# Properties predicted by machine learning for known or invented materials

ML-r²SCAN and r²SCAN+rVV10 run on Cd3 Hg2 Na2 S9 Sr1 (No. 36) finished: εs = 12
ML-r²SCAN and r²SCAN+rVV10 run on Ca2 Ge1 Os1 P1 S5 (No. 2) finished: εs = 15
ML-HSE06 hybrid DFT run on O4 Se1 Sr1 (No. 12) finished: εs = 7
ML-r²SCAN and HSE06 run on Cs1 H1 O4 S1 (No. 11) finished: εs = 5.6
ML-PBEsol+U run on Ca1 Ge3 O6 (No. 71) finished: εs = 17
ML-r2SCAN meta-GGA run on Ag2 Al2 S1 Se3 (No. 5) finished: εs = 8
ML-PBEsol+U run on CsLi3Fe2O8 (P-1) finished: εs = 9
ML-r2SCAN meta-GGA run on Ni1 O2 Sr1 (No. 44) finished: εs = 13
ML-r²SCAN+U and HSE06 run on BaCaCr4Fe2S16 (Pna21) finished: εs = 13
ML-r²SCAN and r²SCAN+rVV10 run on In2 O5 Rb4 (No. 4) finished: εs = 9
ML-r²SCANh run on Ge3 Mg5 O20 Te3 (No. 72) finished: εs = 9
ML-r²SCAN and HSE06 run on C1 Cl3 Eu2 Li1 N2 (No. 227) finished: εs = 11
ML-r²SCAN+U, with HSE06's ε∞ run on CoVS4 (Cmcm) finished: εs = 14
ML-r2SCAN meta-GGA run on As1 Sb3 Te6 (No. 160) finished: εs = 153
ML-r2SCAN meta-GGA run on N7 Nb1 Si4 (No. 216) finished: εs = 12
ML-r²SCAN+U, with HSE06's ε∞ run on Ho3CrO6 (P1) finished: εs = 13
ML-r²SCAN, with HSE06's ε∞ run on O4 Si3 (No. 129) finished: εs = 6.5
ML-HSE06 hybrid DFT run on As1 Cu1 S1 Sn1 (No. 160) finished: εs = 13
ML-r²SCAN+U and HSE06 run on Bi1 Cr1 O6 Zr1 (No. 102) finished: εs = 19
ML-r2SCAN meta-GGA run on Sr5Ti3F22 (P21212) finished: εs = 10
ML-r²SCAN+U and HSE06 run on Ba1 F7 Fe1 Mg1 (No. 14) finished: εs = 9
ML-r2SCAN meta-GGA run on Ag1 In1 O3 (No. 57) finished: εs = 14
ML-r²SCAN+rVV10 run on Ag2 Ba1 O4 Si1 (No. 7) finished: εs = 12
ML-r2SCAN meta-GGA run on Au1 Cu3 S2 (No. 166) finished: εs = 7